Surrogate-model predictions

estimated HSE06 predicts that a Zn_Zr substitution beside Nb in place of one Zr atom in monoclinic ZrO2 (P21/c) (remark: shallow levels aren't counted) has a ε(+2/+1) above the valence band maximum of 0.38 eV.

ML-HSE06 predicts that La on Si's site next to P on C's site in 4H-SiC (P63mc) (remark: shallow levels aren't counted) has a location of ε(+1/0) above the valence band edge of 0.81 eV.

ML-predicted HSE06 gives arsenic in place of one hafnium atom paired with a titanium atom occupying a hafnium site in HfO2 (Pca21) (remark: shallow levels aren't counted) a transition level above valence band (-4/-5) of 5.57 eV.

surrogate HSE06 gives the B-on-Al substitution in the first coordination shell of C occupying one Al site in α-Al2O3 (remark: shallow levels aren't counted) a -3/-4 level relative to the VBM of 6.65 eV.

estimated HSE06 gives a complex of a Ni_B substitution and a H_i interstitial in h-BN (P63/mmc) (remark: shallow levels aren't counted) a 0/-1 level, VBM-referenced of 3.58 eV.

estimated HSE06 gives a Ni atom at an interstitial site beside Li replacing a Ga atom in wurtzite GaN (remark: shallow levels aren't counted) an energy of the -1/-2 transition above the valence band top of 3.18 eV.